formula, symmetry, system, theory, remark, result
Lu3GeSi2, Immm, -, ML-r2SCAN meta-GGA, -, resistivity ρ at 300 K 21.7 μΩ·cm
CuAu(101) on BeAl2O4(101) (olivine structure), -, -, ML-r2SCAN+rVV10 with HSE06 band edges, -, φ_Bn 4.99 eV
β-In0.5Ga1.5O3/β-In0.25Ga1.75O3 on β-Al1.25In0.5Ga0.25O3(001), -, -, an ML model of a dielectric-dependent hybrid+SOC, this method failed a lab check, conduction-band offset (second layer minus the first layer) 0.16 eV
PaNiCa2O6, Pnma, -, ML-HSE06 hybrid DFT, -, predicted E_g 1.79 eV
SnSr2O4, I4/mmm, "Li_Sr, at the allowed chemical potentials that minimize its formation energy", ML-r2SCAN with HSE06 band edges, further charges may be stable, defect formation enthalpy with the Fermi energy at midgap 1.06 eV
ScNiAgF6, P-31c, -, ML-r2SCAN+U+rVV10 and HSE06, -, ε(0) 6.12
Ca2In/Si (111) interface, -, -, ML-r2SCAN meta-GGA, -, interface energy per unit area 0.11 J/m2
P63/mmc CuAlO2 (11-20) grown on P63/mmc AgCoO2 (0001), -, -, ML-r2SCAN+rVV10 with HSE06 band edges, -, valence-band offset (film minus the substrate) -0.95 eV